## amorphous Ti56La24Ta20 oxide
ML-r²SCAN+rVV10 results
remark: a learned potential made the glass
Young's modulus of elasticity: 103 GPa

## amorphous Hf-Al-O-N (cation ratio Hf:Al = 55:45, N/(N+O) = 0.44)
ML-r²SCAN+rVV10 results
remark: a learned potential made the glass
Young's modulus of elasticity: 169 GPa